{"compound": "amorphous Ge79Zr21 oxide", "method": "ML-r2SCAN", "remark": "a learned potential made the glass", "dielectric constant κ (static)": 8.2}
{"compound": "amorphous SiO2-Nb2O5-HfO2 (molar ratio 61.2:25:13.7)", "method": "ML-r2SCAN", "remark": "a learned potential made the glass", "dielectric constant κ (static)": 9.2}
{"compound": "amorphous TeO2-PbO-Na2O-Al2O3 (molar ratio 42.7:35.4:14:7.9)", "method": "ML-r2SCAN", "remark": "a learned potential made the glass", "dielectric constant κ (static)": 14.8}
{"compound": "amorphous La0.6Zr0.4O1.28N0.28", "method": "ML-r2SCAN", "remark": "a learned potential made the glass", "dielectric constant κ (static)": 26.3}
{"compound": "amorphous Si56Te24Ta20", "method": "ML-r2SCAN", "remark": "a learned potential made the glass", "dielectric constant κ (static)": 16.5}
{"compound": "amorphous ZrO2-TeO2-TiO2-La2O3 (molar ratio 41.7:31:20.3:7)", "method": "ML-r2SCAN", "remark": "a learned potential made the glass", "dielectric constant κ (static)": 21.0}
{"compound": "amorphous Y85Ge9Zn6 oxide", "method": "ML-r2SCAN", "remark": "a learned potential made the glass", "dielectric constant κ (static)": 17.5}
{"compound": "amorphous La69B26Zr5 oxide", "method": "ML-r2SCAN", "remark": "a learned potential made the glass", "dielectric constant κ (static)": 21.3}
{"compound": "amorphous ZrO2-Ta2O5-HfO2 (molar ratio 65.9:13.6:20.5)", "method": "ML-r2SCAN", "remark": "a learned potential made the glass", "dielectric constant κ (static)": 22.0}
{"compound": "amorphous Co47Si40Ga13 oxide", "method": "ML-r2SCAN", "remark": "a learned potential made the glass", "dielectric constant κ (static)": 7.6}
{"compound": "amorphous Al2O3-SiO2-SrO (molar ratio 35.1:35.1:29.7)", "method": "ML-r2SCAN", "remark": "a learned potential made the glass", "dielectric constant κ (static)": 8.0}
{"compound": "amorphous Hf0.59B0.41O0.75N0.69", "method": "ML-r2SCAN", "remark": "a learned potential made the glass", "dielectric constant κ (static)": 16.7}
{"compound": "amorphous Si59Al27Li14 oxide", "method": "ML-r2SCAN", "remark": "a learned potential made the glass", "dielectric constant κ (static)": 5.22}
{"compound": "amorphous ZrO2-Nb2O5-Ta2O5 (molar ratio 86.4:10.8:2.8)", "method": "ML-r2SCAN", "remark": "a learned potential made the glass", "dielectric constant κ (static)": 24.0}
{"compound": "amorphous HfO2-BaO-MgO (molar ratio 53:36:11)", "method": "ML-r2SCAN", "remark": "a learned potential made the glass", "dielectric constant κ (static)": 15.6}
{"compound": "amorphous Zn53Mg31Pb9In7 oxide", "method": "ML-r2SCAN", "remark": "a learned potential made the glass", "dielectric constant κ (static)": 12.9}
{"compound": "amorphous Zr0.64Si0.36O1.33N0.44", "method": "ML-r2SCAN", "remark": "a learned potential made the glass", "dielectric constant κ (static)": 17.6}
{"compound": "amorphous In2O3-PbO-ZnO (molar ratio 43.9:46:10.1)", "method": "ML-r2SCAN", "remark": "a learned potential made the glass", "dielectric constant κ (static)": 17.8}
{"compound": "amorphous ZrO2-HfO2-Al2O3 (molar ratio 62.5:33.3:4.2)", "method": "ML-r2SCAN", "remark": "a learned potential made the glass", "dielectric constant κ (static)": 21.3}
{"compound": "amorphous ZnO-GeO2-SnO2 (molar ratio 70:22:8)", "method": "ML-r2SCAN", "remark": "a learned potential made the glass", "dielectric constant κ (static)": 12.0}
{"compound": "amorphous TiO2-doped GeO2 (18 mol% TiO2)", "method": "ML-r2SCAN", "remark": "a learned potential made the glass", "dielectric constant κ (static)": 6.86}
{"compound": "amorphous SnO2-La2O3-In2O3 (molar ratio 59.2:28.9:12)", "method": "ML-r2SCAN", "remark": "a learned potential made the glass", "dielectric constant κ (static)": 18.5}
{"compound": "amorphous SnO2-ZnO-Al2O3 (molar ratio 62.8:30.9:6.4)", "method": "ML-r2SCAN", "remark": "a learned potential made the glass", "dielectric constant κ (static)": 14.0}
{"compound": "amorphous Ta2O5-SiO2 (molar ratio 55:45)", "method": "ML-r2SCAN", "remark": "a learned potential made the glass", "dielectric constant κ (static)": 12.4}